Rough figures, taken from calculations and perturbed at random

According to approximate HSE06, N substituting for C next to substitutional N on the C site in zinc-blende SiC has a binding energy (positive if they attract) (between neutral defects) of -0.47 eV.